Machine-learning estimates, not calculations

When the indium-nickel pair (In_Ga–Niᵢ) in zincblende GaAs is calculated with estimated HSE06, the binding energy Eb for In_Ga⁰ + Niᵢ²⁺ → (In_Ga–Niᵢ)²⁺ (energy cost of separating the pair) is 0 eV.

When the calcium-titanium pair (Ca_Hf–Ti_Hf) in hafnium oxide HfO₂ (Pca2₁) is calculated with ML-estimated HSE06, the binding energy Eb for Ca_Hf²⁻ + Ti_Hf⁻ → (Ca_Hf–Ti_Hf)³⁻ (energy cost of separating the pair) is -0.21 eV.